Estimates, from a fitted model

Columns: ML-estimated thermal conductivity λ [W/(cm K)]; ML-estimated Debye temperature Θ_D [kelvin]; ML-estimated modulus of compression [GPa]; ML-estimated modulus of rigidity [GPa]; ML-estimated heat of formation [eV/atom]
CoClO: 0.062 292 38.0 24.0 -1.01
B₄Sn₃O₁₂: 0.087 519 126 66 -2.29
monoclinic Eu₃AlAs₃ (P2₁/c): 0.0152 239 49.7 30.9 -1.28
Sn₂SeO: 0.0168 215 33.6 20.7 -0.90
Mn3S6Si2: 0.0293 287 42.8 24.7 -0.94
Fe₂(SeO₄)₃(H₂O)₉: 0.0166 344 29.7 13.8 -1.04
SrYBiTeO₆: 0.0114 294 60 31.4 -2.31
In₆GaAgTe₁₁: 0.0090 167 28.6 14.5 -0.38
orthorhombic Fe₃Te₈P₂ (Pbam): 0.0217 175 25.7 15.4 -0.15
LiBiSe2: 0.0081 204 40.4 21.0 -0.73
Tl₂Fe₂RuS₆: 0.0209 201 36.1 16.1 -0.50
ScCO₃: 0.089 578 119 53 -2.67
rhombohedral Bi₈S₉ (R-3m): 0.0095 174 43.3 19.4 -0.32
K₃AgTe₂: 0.0109 142 16.3 7.3 -0.97
Zr₀.₃₃₆Hf₀.₇₈₄Ir₀.₉₈Sb₀.₉: 0.052 269 166 76 -1.00
Eu₂BeGe₂: 0.0239 257 56 35.9 -0.66
MgSb: 0.0290 248 42.1 23.4 -0.37
TlAg₉As₄S₁₁: 0.00234 154 29.8 9.7 -0.17
tetragonal NaFe₂Se₂ (I4/mmm): 0.0150 205 36.8 16.6 -0.60
Al₀.₀₆Ga₀.₉₄BiAs: 0.0168 184 51 22.7 -0.17
Bi₄B₂Se₉: 0.0065 153 33.1 12.8 -0.28
CaTb2PdO5: 0.0216 405 145 70 -3.04
MgSiN₂Fe₀.₀₀₂Yb₀.₀₁₈O₀.₀₃: 0.189 870 184 107 -1.42
cubic NBr (F-43m): 0.0214 112 7.3 3.88 0.24